Estimates for ideal, clean interfaces

Crystal; Theory; Remark; W_sep [J m⁻²]
Pm-3m ScPt(110) on I4/mcm TlInTe2(110); ML-estimated r2SCAN+rVV10; this method failed a lab check: work of separation; 1.53
AlF₃(10-14)/BiInO₃(010) interface; ML-estimated r2SCAN+rVV10; -; 1.11
Mg(0001)/NiSi(210) (MnP type); ML-estimated r2SCAN+rVV10; this method has passed no lab check, and failed one on pairs that react; 2.2
BaSnO₃(100)/LiI(100) interface; ML-estimated r2SCAN+rVV10; -; 1.21
Cu₃Al(001)/NbGa₃(112) interface; ML-estimated r2SCAN+rVV10; -; 2.78
Al(110)/CrN(100) interface; ML-estimated r2SCAN+rVV10; this method failed a lab check: work of separation; 1.83
AgMg(110)/V₂C(110) (ζ-Fe2N type); ML-estimated r2SCAN+rVV10; this method has passed no lab check, and failed one on pairs that react; 2.63
YbPd(111)/ScSi(010) interface; ML-estimated r2SCAN+rVV10; -; 2.74